Estimates for ideal, clean interfaces

1. cubic Ni3Ge(111) on a trigonal SrMg2Bi2(10-11) substrate: ML-estimated r2SCAN+rVV10 (remark: this method failed a lab check: work of separation) work of separation W_sep 1.46 J/m²
2. nickel(001)/CuAl2-type dimolybdenum boride (101) interface: ML-estimated r2SCAN+rVV10 (remark: this method has passed no lab check, and failed one on pairs that react) work of separation W_sep 4.72 J/m²
3. cubic lanthanum monotelluride (100) on a tetragonal Ba4Sb2O(001) substrate: ML-estimated r2SCAN+rVV10 (remark: this method failed a lab check: work of separation) work of separation W_sep 0.52 J/m²
4. hexagonal Ti2GaC(0001) on a rhombohedral Y6WO12(10-11) substrate: ML-estimated r2SCAN+rVV10 (remark: this method failed a lab check: work of separation) work of separation W_sep 2.39 J/m²
5. hexagonal zirconium(10-10) on a tetragonal thallium monoselenide (100) substrate: ML-estimated r2SCAN+rVV10 (remark: this method failed a lab check: work of separation) work of separation W_sep 2.76 J/m²
6. Cmcm SrSn(010) on Pm-3m TmMg(110): ML-estimated r2SCAN+rVV10 work of separation W_sep 1.18 J/m²
7. trigonal dititanium oxide (01-11) on a cubic copper(I) bromide (110) substrate: ML-estimated r2SCAN+rVV10 (remark: this method failed a lab check: work of separation) work of separation W_sep 1.72 J/m²
8. P2/c ZnWO4(010) on Pnma ScAlO3(110): ML-estimated r2SCAN+rVV10 work of separation W_sep 0.98 J/m²
9. D03 LaMg3(100) on an orthorhombic Ir2Si(010) substrate: ML-estimated r2SCAN+rVV10 work of separation W_sep 3.18 J/m²
10. Pm-3m Sc3InN(100) on Fm-3m YPo(100): ML-estimated r2SCAN+rVV10 work of separation W_sep 1.54 J/m²
11. P63/m Nb3S4(10-10) on P63mc ZnO(10-10): ML-estimated r2SCAN+rVV10 (remark: this method failed a lab check: work of separation) work of separation W_sep 1.33 J/m²
12. β-Ta2N(11-2-1) on a hexagonal aluminum diboride (10-11) substrate: ML-estimated r2SCAN+rVV10 work of separation W_sep 3.54 J/m²
13. trigonal zirconium ditelluride (0001) on a monoclinic zinc tungstate (110) substrate: ML-estimated r2SCAN+rVV10 (remark: this method failed a lab check: work of separation) work of separation W_sep 0.33 J/m²
14. lead(111)/orthorhombic perovskite-type lanthanum indate (010) interface: ML-estimated r2SCAN+rVV10 (remark: this method failed a lab check: a work of adhesion's change between two substrates) work of separation W_sep 1.76 J/m²
15. hexagonal copper scandium oxide (11-20) on a cubic magnesium selenide (100) substrate: ML-estimated r2SCAN+rVV10 work of separation W_sep 0.97 J/m²
16. cubic HfRu(100) on a cubic gallium phosphide (110) substrate: ML-estimated r2SCAN+rVV10 (remark: this method failed a lab check: work of separation) work of separation W_sep 3.35 J/m²